Approximate values: calculated results with some random noise added.

The (0/-) acceptor level above the valence band that approximate HSE assigns to Ta_Hf–S_O in monoclinic HfO2 (remark: a level of S_O–Ta_Hf may be missing) is 4.5 eV.
Estimated solute-vacancy binding energy (positive = attractive) for migration of the Zn_Cu–V_Cu pair in Cu (approximate r²SCAN): 0.1 eV.
For the interface segregation energy E_seg with respect to bulk Ge of S in place of Ge at the interface of GaAs on Ge(001) (0.78×10¹⁴ per cm²), approximate r²SCAN yields -0.8 eV.
System: Cu_i–Sn_Si in low quartz (O2Si) (remark: the host may rearrange around Sn_Si–Cu_i(-1)); functional: approximate HSE; metastable (0/-) acceptor level above the valence band: 3.90 eV.
The VBO (MgS0.8125Se0.1875 − AlAs0.9375Sb0.0625) obtained with approximate HSE06 + SOC for a MgSe0.1875S0.8125/AlSb0.0625As0.9375 heterostructure on AlAs0.9375Sb0.0625(110) is about -2.2 eV.
The short answer is that the approximate HSE energy to transfer the dopant from the GaAs interior to the interface for Be replacing Al or Ga at the interface of Al0.25Ga0.75As grown on GaAs(001) (at a coverage of 1.56 × 10¹⁴ atoms cm⁻²) is 0.0 eV.
The approximate r²SCAN functional places the intergranular segregation free energy for K-doped Co at 400 K at about -2.47 eV.
The approximate r²SCAN value of the intergranular segregation free energy for Hf-doped hcp-Co at 600 K is -0.74 eV.
What does approximate r2SCAN+rVV10 with HSE06 band edges give for the Schottky barrier Φp of single-layer ZrS2 in contact with Pt3Sn(111) (remark: this method failed a lab check: a barrier's change between two contacts, against spectra)? about 1.43 eV.
Turning to migration of the Zr_Ni–V_Ni pair in Ni, the approximate r²SCAN maximum E_saddle among steps that move the dopant amounts to 0.45 eV.
In approximate r²SCAN, the work of separation W_sep without relaxation associated with an IrZn/HfSiO4 stack (remark: a learned potential made the glass) is 0.72 J/m^2.
At the approximate r²SCAN level, the segregation energy at the most favorable site for O in Ag at 850 K is -0.50 eV.
The short answer is that the approximate r²SCAN lowest energy found relative to the nearest-neighbour configuration for defects 3.56 Å apart in charge state -2 for Si_C–Mg_C in cubic diamond (C) is -1.46 eV.
Density functional theory with approximate HSE puts the binding energy of the complex (energy released on pairing) for neutral pair from neutral constituents for H_i–F_O in GaInO4Zn (P2/m, ordered alloy phase) at about -0.4 eV.
In approximate HSE, the (+/0) donor level below the conduction band associated with Ag on Zn's site next to Cl on S's site in zinc-blende ZnS (F-43m) is about 3.45 eV.
